# Estimates from a network trained on simulations (not calculations)

1. Mo(110) coating on α-MoB-type WB(110): ML-r²SCAN+rVV10 film–substrate separation 1.73 Å
2. La(111) coating on BN(110) (zinc blende type): ML-r²SCAN+rVV10 film–substrate separation 2.29 Å
3. Ni(111) on NaTaO3(120) (orthorhombic perovskite structure): ML-r²SCAN+rVV10 film–substrate separation 1.41 Å
4. Pd(001) on HfSiO4(101) (zircon structure): ML-r²SCAN+rVV10 film–substrate separation 2.11 Å